Estimates for ideal, clean interfaces

HoTl(100) grown on cubic GeTe(100) | ML-r2SCAN+rVV10 (remark: this method failed a lab check: work of separation) | work of separation: 2.09 J/m²
I4/mmm TiAl3(101) on P-3m1 TiTe2(0001) | ML-r2SCAN+rVV10 | work of separation: 1.28 J/m²
WB(001) grown on Zr3O(11-23) | ML-r2SCAN+rVV10 | work of separation: 4.51 J/m²
NiSi(001) grown on Nb5Te4(100) | ML-r2SCAN+rVV10 | work of separation: 0.9 J/m²
TaSi2(10-10) grown on Ir(110) | ML-r2SCAN+rVV10 | work of separation: 5.73 J/m²
BaNbO3(100) grown on BaCu2O2(001) | ML-r2SCAN+rVV10 (remark: this method failed a lab check: work of separation) | work of separation: 2.53 J/m²
Pt3Ge(101) grown on TaO2(110) | ML-r2SCAN+rVV10 | work of separation: 1.67 J/m²
YPt2(111) grown on CdTe(100) | ML-r2SCAN+rVV10 (remark: this method failed a lab check: work of separation) | work of separation: 2.03 J/m²
CoGe(110) grown on BaMg2Sb2(0001) | ML-r2SCAN+rVV10 (remark: this method failed a lab check: work of separation) | work of separation: 1.64 J/m²
Hf(0001) grown on SrZnO2(100) | ML-r2SCAN+rVV10 (remark: this method failed a lab check: work of separation) | work of separation: 2.61 J/m²
Fd-3m YIr2(111) on I41/amd Sn(110) | ML-r2SCAN+rVV10 | work of separation: 2.89 J/m²
TaSe3(10-2) grown on Mo(100) | ML-r2SCAN+rVV10 | work of separation: 2.56 J/m²
NbSi2(10-10) grown on BeF2(01-11) | ML-r2SCAN+rVV10 (remark: this method failed a lab check: work of separation) | work of separation: 1.2 J/m²
Bi2SiO5(110) grown on SnTe(110) | ML-r2SCAN+rVV10 | work of separation: 0.58 J/m²
Mo2GaC(0001) grown on Si(110) | ML-r2SCAN+rVV10 (remark: this method failed a lab check: work of separation) | work of separation: 4.25 J/m²
Ag(111) on CaCO3(10−14) (calcite structure) | ML-r2SCAN+rVV10 (remark: this method failed a lab check: a work of adhesion's change between two substrates) | work of separation: 0.53 J/m²